Task: estimate the ML-HSE result for ordered Mg0.75Zn0.25Se (#31).
Answer: electronic permittivity 4.58

Task: estimate the ML-HSE result for Au2SnO3 (#19).
Answer: electronic permittivity 5.76

Q: What does ML-HSE give for Ni2(VO4)Cl (#11)?
A: The electronic permittivity is 4.41.

Q: What does ML-r²SCAN and r²SCAN+rVV10 give for Al2Ag2Te2SO (#9)?
A: The electronic permittivity is 6.60.

Q: What does ML-r²SCANh give for Al2BP3O12 (#2)?
A: The electronic permittivity is 2.51.

Q: What does ML-r²SCAN give for Na5AsS4Cl2 (#38)?
A: The electronic permittivity is 3.25.

Q: What does ML-r²SCAN give for LaSbO3 (#161)?
A: The electronic permittivity by r2SCAN is 4.20.

Task: estimate the ML-r²SCAN result for K4La3ScS8 (#166).
Answer: electronic permittivity 4.59

Q: What does ML-r²SCAN give for CdAl2Te4 (Pc)?
A: The electronic permittivity by r2SCAN is 6.98.

Task: estimate the ML-r²SCAN result for Cd2SiS4 (#62).
Answer: electronic permittivity by r2SCAN 5.43

Q: What does ML-r²SCAN and r²SCAN+rVV10 give for Fe2ZnTe2Se (#36)?
A: The electronic permittivity is 9.9.

Q: What does ML-HSE give for Co2InAlO6 (#146)?
A: The electronic permittivity is 5.04.

Task: estimate the ML-r²SCAN result for C16H16O5 (#4).
Answer: electronic permittivity by r2SCAN 2.75

Task: estimate the ML-HSE result for La2NiO4 (#64).
Answer: electronic permittivity 4.61

Task: estimate the ML-r²SCAN result for SrLu2O4 (#62).
Answer: electronic permittivity by r2SCAN 3.92

Task: estimate the ML-HSE result for Sr7CaZn12Sb8O8 (#139).
Answer: electronic permittivity 8.8

Q: What does ML-HSE give for Sr2H7W2F7 (#4)?
A: The electronic permittivity is 2.84.

Task: estimate the ML-HSE result for CsMgAlS3 (Pbcm).
Answer: electronic permittivity 3.56

Task: estimate the ML-r²SCAN result for Pd2GaAlOs4As4Te6 (#2).
Answer: electronic permittivity by r2SCAN 19.8

Q: What does ML-HSE give for Zn(H2PO4)2·2H2O (P21/c)?
A: The electronic permittivity is 2.42.

Task: estimate the ML-r²SCAN result for Ba2Zn2As3 (#12).
Answer: electronic permittivity by r2SCAN 11.7

Q: What does ML-r²SCAN and HSE06 give for NbSiO4 (I41/amd)?
A: The electronic permittivity is 4.08.

Task: estimate the ML-HSE result for SrCa4(PO4)3F (#11).
Answer: electronic permittivity 2.68

Task: estimate the ML-r²SCAN+U result for RbCuO2 (#63).
Answer: electronic permittivity 3.46

Task: estimate the ML-HSE result for Li2Ba3V2O7Cl4 (#12).
Answer: electronic permittivity 3.12

Task: estimate the ML-HSE06, on the structure from r²SCAN result for HfVO4 (#88).
Answer: electronic permittivity in HSE06 5.22

Q: What does ML-r²SCAN give for La2MgO4 (#88)?
A: The electronic permittivity is 4.18.

Q: What does ML-r²SCAN+U and HSE06 give for SrMn(CO3)2 (#1)?
A: The electronic permittivity is 2.78.

Q: What does ML-r²SCAN give for Al4P3H3O12 (#6)?
A: The electronic permittivity by r2SCAN is 2.55.

Task: estimate the ML-HSE06, on the structure from r²SCAN+U result for LiFeF4 (C2/c).
Answer: electronic permittivity 2.33

Task: estimate the ML-r²SCAN result for Ni2ScNbO6 (#143).
Answer: electronic permittivity 5.24

Task: estimate the ML-r²SCAN and HSE06 result for RhTaO4 (P2/c).
Answer: electronic permittivity 6.26